Machine-learning estimates for possibly hypothetical materials (not calculations):

With ML-r²SCAN+rVV10 with HSE06 band edges, we obtain for a H interstitial defect in Ag2 Cd1 S3 Se1 Sn1 in Cm, monoclinic (in the growth that favours it most) (remark: further charges may be stable) a formation energy ΔE$_{f}$ with the Fermi level at the center of the bandgap of 1.1 eV.